Approximate values from a learned model for known or invented materials:

Calculations on USnO$_4$ (I4$_1$/a, No. 88) with ML-r2SCAN+U shifted to the HSE06 gap yield an optical absorption edge at 10 μm⁻¹ (direct transitions only) of 2.76 eV. With ML-r2SCAN+rVV10 shifted to the HSE06 gap, we obtain for KRbNa$_4$In$_2$Cl$_{12}$ (P$\bar{1}$, No. 2) an optical absorption edge at 10 μm⁻¹ (direct transitions only) of 5.70 eV. Calculations on YS2Cl2 (C2/m) with ML-r2SCAN+rVV10 shifted to the HSE06 gap yield an optical absorption edge at 10 μm⁻¹ (direct transitions only) of 3.76 eV. With ML-r2SCAN shifted to the HSE06 gap, we obtain for K$_2$Pb$_2$Ge$_2$O$_7$ (P$\bar{3}$m1, No. 164) an optical absorption edge at 10 μm⁻¹ (direct transitions only) of 4.65 eV. Calculations on Na$_5$Te$_3$ (I4/m, No. 87) with ML-r2SCAN+rVV10 shifted to the HSE06 gap yield an optical absorption edge at 10 μm⁻¹ (direct transitions only) of 2.45 eV. Calculations on Cs3Rb2Tb5S6O4 (Cmm2) with ML-r2SCAN+rVV10 shifted to the HSE06 gap yield an optical absorption edge at 10 μm⁻¹ (direct transitions only) of 4.55 eV. Calculations on FrH3As4O12 (I41/amd) with ML-r2SCAN shifted to the HSE06 gap yield an optical absorption edge at 10 μm⁻¹ (direct transitions only) of 6.23 eV. With ML-r2SCAN+U shifted to the HSE06 gap, we obtain for MgCu$_3$Cr$_2$Sb$_2$O$_{12}$ (Pn$\bar{3}$, No. 201) an optical absorption edge at 10 μm⁻¹ (direct transitions only) of 3.65 eV. Calculations on KMgInP2 (C2/m) with ML-r2SCAN+rVV10 shifted to the HSE06 gap yield an optical absorption edge at 10 μm⁻¹ (direct transitions only) of 2.79 eV. Calculations on Na5InF8 (Cmc21) with ML-r2SCAN shifted to the HSE06 gap yield an optical absorption edge at 10 μm⁻¹ (direct transitions only) of 7.95 eV. Calculations on Dy3ReO7 (Cmcm) with ML-r2SCAN shifted to the HSE06 gap yield an optical absorption edge at 10 μm⁻¹ (direct transitions only) of 2.46 eV. With ML-r2SCAN+rVV10 shifted to the HSE06 gap, we obtain for CsBa2SnSe4F (I4/mcm) an optical absorption edge at 10 μm⁻¹ (direct transitions only) of 3.43 eV. With ML-r2SCAN+U shifted to the HSE06 gap, we obtain for Cs$_3$K$_2$Mn$_3$Cl$_{11}$ (P$\bar{1}$, No. 2) an optical absorption edge at 10 μm⁻¹ (direct transitions only) of 6.31 eV. Calculations on NaAmAs$_4$O$_{12}$ (P2$_1$/c, No. 14) with ML-r2SCAN+U shifted to the HSE06 gap yield an optical absorption edge at 10 μm⁻¹ (direct transitions only) of 5.89 eV. With ML-r2SCAN shifted to the HSE06 gap, we obtain for CaGeF$_6$ (R$\bar{3}$, No. 148) an optical absorption edge at 10 μm⁻¹ (direct transitions only) of 9.83 eV. Calculations on Ge$_2$PbZrO$_6$ (P2$_1$/c, No. 14) with ML-r2SCAN shifted to the HSE06 gap yield an optical absorption edge at 10 μm⁻¹ (direct transitions only) of 4.48 eV. With ML-r2SCAN shifted to the HSE06 gap, we obtain for NdNb2SiNO7 (Cmcm) an optical absorption edge at 10 μm⁻¹ (direct transitions only) of 3.86 eV. Calculations on Cs$_2$Sr$_2$PuO$_6$ (C2/m, No. 12) with ML-r2SCAN shifted to the HSE06 gap yield an optical absorption edge at 10 μm⁻¹ (direct transitions only) of 4.61 eV. With ML-r2SCAN+rVV10 shifted to the HSE06 gap, we obtain for As$_2$S$_5$ (C2/c, No. 15) an optical absorption edge at 10 μm⁻¹ (direct transitions only) of 2.67 eV. Calculations on CdReF$_6$ (R$\bar{3}$, No. 148) with ML-r2SCAN shifted to the HSE06 gap yield an optical absorption edge at 10 μm⁻¹ (direct transitions only) of 6.63 eV. Calculations on Nb3SeI7 (P3m1) with ML-r2SCAN+rVV10 shifted to the HSE06 gap yield an optical absorption edge at 10 μm⁻¹ (direct transitions only) of 1.58 eV. Calculations on Cs2Zr(AsSi4)2 (P-3) with ML-r2SCAN shifted to the HSE06 gap yield an optical absorption edge at 10 μm⁻¹ (direct transitions only) of 1.95 eV. Calculations on RbGeS2F (P21/m) with ML-r2SCAN+rVV10 shifted to the HSE06 gap yield an optical absorption edge at 10 μm⁻¹ (direct transitions only) of 4.34 eV. Calculations on CdCuPO$_4$(OH) (P2$_1$2$_1$2$_1$, No. 19) with ML-r2SCAN shifted to the HSE06 gap yield an optical absorption edge at 10 μm⁻¹ (direct transitions only) of 4.59 eV. Calculations on Cs$_2$RbVOF$_5$ (I4mm, No. 107) with ML-r2SCAN+U+rVV10 shifted to the HSE06 gap yield an optical absorption edge at 10 μm⁻¹ (direct transitions only) of 6.92 eV. Calculations on AgCoSe$_2$ (R$\bar{3}$m, No. 166) with ML-r2SCAN shifted to the HSE06 gap yield an optical absorption edge at 10 μm⁻¹ (direct transitions only) of 2.04 eV. With ML-r2SCAN+rVV10 shifted to the HSE06 gap, we obtain for SrSnP2S8 (P-3) an optical absorption edge at 10 μm⁻¹ (direct transitions only) of 2.61 eV. With ML-r2SCAN+rVV10 shifted to the HSE06 gap, we obtain for B9H8AgN5O3Se2 (R3m) an optical absorption edge at 10 μm⁻¹ (direct transitions only) of 4.00 eV. Calculations on SrGdAgSeS$_2$ (Cmcm, No. 63) with ML-r2SCAN+rVV10 shifted to the HSE06 gap yield an optical absorption edge at 10 μm⁻¹ (direct transitions only) of 3.62 eV. With ML-r2SCAN+rVV10 shifted to the HSE06 gap, we obtain for Sn(OH)Br (P-421c) an optical absorption edge at 10 μm⁻¹ (direct transitions only) of 3.70 eV. With ML-r2SCAN+rVV10 shifted to the HSE06 gap, we obtain for TlSrCl$_3$ (C2/m, No. 12) an optical absorption edge at 10 μm⁻¹ (direct transitions only) of 5.44 eV. Calculations on TlCo(SO4)2 (C2/m) with ML-r2SCAN+U shifted to the HSE06 gap yield an optical absorption edge at 10 μm⁻¹ (direct transitions only) of 2.51 eV.